Surrogate-model predictions

bixbyite In2O3 (Ia-3), Cd on In's site next to interstitial Mn by ML-predicted HSE06 -> binding energy (positive if they attract) (Cd_In(0) + Mn_i(+3) → Cd_In–Mn_i(+3)) 1.89 eV
m-HfO$_{2}$, In$_{Hf}$-La$_{Hf}$ by ML-estimated HSE06 -> binding energy (positive if they attract) (Fermi level at the host's own trapped hole's level) 0.9 eV
GaN, Ta$_{Ga}$-Li$_{i}$ by estimated HSE06 -> binding energy (positive if they attract) (Fermi level at the conduction band's bottom) 0.28 eV
sapphire (Al$_{2}$O$_{3}$), As$_{O}$-Ni$_{i}$ by surrogate HSE06 -> binding energy (positive if they attract) (between neutral defects) 2.17 eV